Estimated by a model fitted to DFT

compound	space group	case	theory	migration barrier [eV]
ZrO2	P42/nmc	+3 state of diffusing Ga interstitials, tetragonal	ML-r2SCAN	1.98